Estimates, from a fitted model

# ML-estimated elastic modulus E [GPa]; ML-estimated polycrystalline bulk modulus [GPa]; ML-estimated modulus of rigidity [GPa]
Zn2SbAu | 55 72 19.6
Dy2.52Mg2Si0.48 | 70 50 28.3
Er2OS1.15Se0.85 | 120 100 47.1
NaTi2 | 53 46 21.6
Ge0.99NiOs0.01 | 160 140 63
orthorhombic CaCrGe2 (space group Immm) | 100 70 40.5
MoHf4CN4 | 380 280 156
cubic TiC0.882Sn0.098 (space group Fm-3m) | 380 210 157
Ti0.86In0.14 | 130 110 47.7
HfVTaTiZrC5 | 440 250 181
TbPd4As2 | 100 130 35.5
Ti3GaCN | 310 200 129
Ti0.99Mn0.01C0.33O0.58 | 330 240 133
Ca2FeInO5 | 140 130 54
Cu0.1958Ti4.7002Si2.848Al0.256 | 230 140 94
orthorhombic cobalt diboride (space group Pmmn) | 340 250 136